Task: estimate the ML-r2SCAN+rVV10, averaged at 300 K result for NaVO3 (R3c).
Answer: ⟨m_h*⟩ 3.4 m_e

Q: What does ML-r2SCAN+rVV10 give for Ga1 O6 Sb3 (P2_1, monoclinic)?
A: The m_h is 2.60 m_e.